Machine-learning estimates, not calculations

Q: What does ML-HSE give for C on O's site next to I on O's site in wurtzite ZnO (P63mc)?
A: The pair binding energy for C_O^0 + I_O^+ → (C_O–I_O)^+ (positive means attraction) is 0.58 eV.

Task: estimate the ML-predicted HSE result for a defect pair of an Al-for-Si substitution and a K-for-Si substitution (Al_Si–K_Si) in alpha-quartz silica (P3_221).
Answer: pair binding energy for Fermi level in the middle of the gap (positive means attraction) -0.57 eV

Task: estimate the ML-HSE result for a defect pair of a N-for-Si substitution and Be in an interstitial position (N_Si–Be_i) in 4H-silicon carbide.
Answer: pair binding energy for N_Si^+ + Be_i^2+ → (N_Si–Be_i)^3+ (positive means attraction) -0.2 eV

Q: What does ML-estimated HSE give for a defect pair of an In-for-Hf substitution and a Nb-for-Hf substitution (In_Hf–Nb_Hf) in monoclinic hafnium oxide (P2_1/c)?
A: The pair binding energy for neutral pair from neutral constituents (positive means attraction) is 3.52 eV.

Q: What does surrogate HSE give for a defect pair of a Sn-for-Ga substitution and Na in an interstitial position (Sn_Ga–Na_i) in monoclinic gallium oxide?
A: The pair binding energy for neutral pair from neutral constituents (positive means attraction) is -0.27 eV.

Q: What does ML-HSE give for a defect pair of a C-for-N substitution and a F-for-N substitution (C_N–F_N) in h-boron nitride (P6_3/mmc)?
A: The pair binding energy for C_N^- + F_N^0 → (C_N–F_N)^- (positive means attraction) is 0.73 eV.

Task: estimate the ML-HSE result for a defect pair of a Ge-for-La substitution and an I-for-O substitution (Ge_La–I_O) in A-lanthanum oxide.
Answer: pair binding energy for neutral pair from neutral constituents (positive means attraction) 3.38 eV

Q: What does ML-estimated HSE give for a defect pair of a S-for-N substitution and Ni in an interstitial position (S_N–Ni_i) in aluminum nitride?
A: The pair binding energy for S_N^+ + Ni_i^+ → (S_N–Ni_i)^2+ (positive means attraction) is -0.57 eV.

Task: estimate the estimated HSE result for a defect pair of an As-for-O substitution and an O-site vacancy (As_O–V_O) in ordered Hf0.5Zr0.5O2 (Pc) (modeled as an ordered alloy).
Answer: pair binding energy for As_O^5+ + V_O^2+ → (As_O–V_O)^7+ (positive means attraction) -0.41 eV

Task: estimate the ML-estimated HSE result for a defect pair of a Mg-for-In substitution and a Zr-for-In substitution (Mg_In–Zr_In) in indium phosphide.
Answer: pair binding energy for Fermi level in the middle of the gap (positive means attraction) 0.28 eV

Q: What does ML-predicted HSE give for a defect pair of a Mg substitutional and O in an interstitial position (Mg_C–O_i) in diamond (carbon)?
A: The pair binding energy for Mg_C^- + O_i^0 → (Mg_C–O_i)^- (positive means attraction) is 2.94 eV.

Task: estimate the ML-estimated HSE result for a defect pair of F in an interstitial position and Mn in an interstitial position (F_i–Mn_i) in silicon.
Answer: pair binding energy for F_i^+ + Mn_i^+ → (F_i–Mn_i)^2+ (positive means attraction) 0.39 eV

Task: estimate the ML-estimated HSE result for Sn on Al's site next to interstitial H in α-Al2O3 (R-3c).
Answer: pair binding energy for Sn_Al^0 + H_i^- → (Sn_Al–H_i)^- (positive means attraction) 1.2 eV

Q: What does surrogate HSE give for a defect pair of a Be-for-Ga substitution and F in an interstitial position (Be_Ga–F_i) in gallium arsenide?
A: The pair binding energy for Fermi level in the middle of the gap (positive means attraction) is -0.22 eV.

Q: What does ML-estimated HSE give for a defect pair of a Br-for-O substitution and a Ni-for-Ge substitution (Br_O–Ni_Ge) in rutile germanium dioxide (P4_2/mnm)?
A: The pair binding energy for Br_O^+ + Ni_Ge^2- → (Br_O–Ni_Ge)^- (positive means attraction) is 1.53 eV.

Q: What does ML-HSE give for interstitial Cl next to interstitial Co in wurtzite GaN (P63mc)?
A: The pair binding energy for neutral pair from neutral constituents (positive means attraction) is 1.6 eV.

Q: What does ML-estimated HSE give for Sn on Mo's site next to W on Mo's site in 2H-MoS2 (P63/mmc)?
A: The pair binding energy for Fermi level at the valence band maximum (positive means attraction) is -0.16 eV.

Q: What does ML-predicted HSE give for a defect pair of a F-for-O substitution and a S-for-O substitution (F_O–S_O) in wurtzite beryllium oxide?
A: The pair binding energy for neutral pair from neutral constituents (positive means attraction) is 0.58 eV.

Task: estimate the ML-estimated HSE result for a defect pair of an Al-for-Ge substitution and an O-for-Si substitution (Al_Ge–O_Si) in zincblende Si0.5Ge0.5 (modeled as an ordered alloy).
Answer: pair binding energy for Al_Ge^- + O_Si^2+ → (Al_Ge–O_Si)^+ (positive means attraction) 1.61 eV

Task: estimate the surrogate HSE result for Be on Zr's site next to interstitial Ni in monoclinic ZrO2 (P21/c).
Answer: pair binding energy for neutral pair from neutral constituents (positive means attraction) 5.01 eV

Task: estimate the surrogate HSE result for a defect pair of a B substitutional and Ni in an interstitial position (B_Ge–Ni_i) in germanium.
Answer: pair binding energy for B_Ge^- + Ni_i^0 + h⁺ → (B_Ge–Ni_i)^0 (positive means attraction) 0.3 eV

Task: estimate the ML-HSE result for Ti on Ga's site next to a vacancy of O in InGaZnO4 (P2/m) (an ordered alloy).
Answer: pair binding energy for Ti_Ga^+ + V_O^0 → (Ti_Ga–V_O)^+ (positive means attraction) -0.27 eV